{"formula": "Cu3Au(111)/TiO2(110) (brookite structure)", "xc": "ML-r2SCAN+rVV10 with HSE06 band edges", "ΦBn [eV]": 0.4}
{"formula": "amorphous Hf57Cu28Y9Al6 oxide", "xc": "ML-DFT (r2SCAN)", "remark": "a learned potential made the glass", "static relative permittivity εr": 18}